Machine-learning estimates, not calculations

We ran ML-estimated r2SCAN+rVV10 on Ge2Sb2Te5(0001) with a BiI3(01-12) overlayer and found that its work of separation W_sep is 0.21 J/m². We ran ML-estimated r2SCAN+rVV10 on CoPt(001) with a NbIr3(111) overlayer and found that its work of separation W_sep is 4.88 J/m². We ran ML-estimated r2SCAN+rVV10 on tetragonal BaTiO3(110) with a PrScO3(100) overlayer and found that its work of separation W_sep is 2.79 J/m². We ran ML-estimated r2SCAN+rVV10 on Fm-3m CoSi2(111) on Fm-3m Yb(111) and found that its work of separation W_sep is 3.28 J/m². When Tl(0001) deposited on Ta-ended TaN(0001) (ε-TaN type) is calculated with ML-estimated r2SCAN+rVV10 (remark: this method has passed no lab check, and failed one on pairs that react), the work of separation W_sep is 2.8 J/m². We ran ML-estimated r2SCAN+rVV10 on Ni(100) with a ZrTe2(0001) overlayer and found that its work of separation W_sep is 1.65 J/m². When WS2(0001) with an YVO4(100) overlayer is calculated with ML-estimated r2SCAN+rVV10, the work of separation W_sep is 0.27 J/m². We ran ML-estimated r2SCAN+rVV10 on B6As(01-12) with a HfB2(0001) overlayer (remark: this method failed a lab check: work of separation) and found that its work of separation W_sep is 5.24 J/m². When Bi(01-12) with a Nb3B2(110) overlayer is calculated with ML-estimated r2SCAN+rVV10, the work of separation W_sep is 2.89 J/m². When CuBr(110) with a BaTe2(112) overlayer is calculated with ML-estimated r2SCAN+rVV10, the work of separation W_sep is 0.64 J/m². We ran ML-estimated r2SCAN+rVV10 on C2/m Gd3BiO3(100) on P-4m2 AlGaAs2(112) [zincblende (110)] and found that its work of separation W_sep is 1.33 J/m². When NbO(100) with a SrNbO3(100) overlayer is calculated with ML-estimated r2SCAN+rVV10, the work of separation W_sep is 2.43 J/m². We ran ML-estimated r2SCAN+rVV10 on TbHg(110) with a hexagonal Co(0001) overlayer and found that its work of separation W_sep is 3.12 J/m². When Pm-3m ScPt(111) on Pm-3n Mo3Ga(111) is calculated with ML-estimated r2SCAN+rVV10, the work of separation W_sep is 3.63 J/m². When YMg(110) with a HfTe2(0001) overlayer is calculated with ML-estimated r2SCAN+rVV10, the work of separation W_sep is 1.32 J/m². When ZrRu(110) with an Ac(111) overlayer is calculated with ML-estimated r2SCAN+rVV10, the work of separation W_sep is 2.53 J/m².